Estimates, from a fitted model

compound | ML-estimated band gap [eV]
Yb0.3Ta0.7S2, 0.70
Ga2ZnSiSe4, 2.12
Cu6As4Se9, 1.01
Rb0.95K0.05CaSb, 1.56
Sb2Te2.84Se0.16, 0.31
Tl9Dy0.1Tb0.9Te6, 0.51
Mn0.28SeSn0.72, 0.82
NaCdP, 1.07